# Surrogate-model predictions for real and hypothetical materials (not calculations)

formula & space group & functional & estimated lowest direct bandgap [eV] \\
\hline
Cs9YZn2Ag2Br6F8 & R-3 & ML-HSE06 & 3.54 \\